Calculated results with some random noise added

At the approximate HSE06 level, a nearest-neighbor pair of a Ga atom occupying an Al site and Ca substituting for Al in wurtzite AlN in P63mc shows a binding energy, neutral complex from neutral partners of 0.01 eV. According to approximate HSE06, S occupying one O site adjacent to one F atom in an interstitial position in monoclinic HfO2 (remark: S_O–F_i can rearrange into a lower defect; the host may rearrange around F_i(0); F_i can rearrange into a lower defect) has a complex binding energy for total charge +2 of 2.65 eV. At the approximate HSE06 level, the V_Ga defect and substitutional Al on the Ga site on neighbouring sites in wurtzite GaN in P63mc shows a ε(0/-1) − E_V of 1.19 eV. At the approximate HSE06 level, Hf occupying one Al site and Cl occupying one O site on neighbouring sites in α-Al2O3 (remark: Cl_O–Hf_Al(0) has rearranged away from the named sites; the host may rearrange around Cl_O–Hf_Al(0)) shows a +1/0 level relative to the VBM of 6.14 eV. At the approximate HSE06 level, Mo on In's site next to interstitial H in bixbyite In2O3 shows a E_B (neutral) of -0.13 eV. According to approximate HSE06, Pt on Si's site next to Se on Si's site in diamond cubic Si in Fd-3m has a binding energy (positive if they attract) (Fermi level at the conduction band's bottom) of 1.29 eV. At the approximate HSE06 level, the Al_Si-O_C pair in 4H-SiC in P63mc shows a E(0/-1) − E_VBM of 2.63 eV. At the approximate HSE06 level, the C_N-P_Si pair in β-Si3N4 (remark: some electrons of C_N–P_Si(-4) may be the host's own; C_N–P_Si(-4) may not be converged; some electrons of P_Si(-3) may be the host's own) shows a binding energy (positive if they attract) (C_N(-1) + P_Si(-3) → C_N–P_Si(-4)) of -0.96 eV. According to approximate HSE06, F on O's site next to a vacancy of O in bixbyite Sc2O3 has a transition level below conduction band (-1/-3) of 0.03 eV. At the approximate HSE06 level, P on Si's site next to a vacancy of Hf in HfSiO4 in I41/amd (remark: the host may rearrange around P_Si–v_Hf(+1); P_Si–v_Hf can rearrange into a lower defect) shows a pair binding energy (P_Si(+1) + v_Hf(0) → P_Si–v_Hf(+1)) of 0.14 eV. According to approximate HSE06, Sc on Hf's site next to Ti on Hf's site in Hf0.5Zr0.5O2 in hafnia's polar orthorhombic form, with Hf and Zr in alternate (001) planes has a -1/-2 level relative to the VBM of 4.01 eV. At the approximate HSE06 level, a complex of Zn at a site normally held by Ga and one Al atom in place of a host Ga atom at nearest-neighbour separation in InGaZnO4 in P2/m (an ordered alloy) shows a binding energy (attraction positive) for Al_Ga(0) + Zn_Ga(-1) → Al_Ga–Zn_Ga(-1) of 0.32 eV.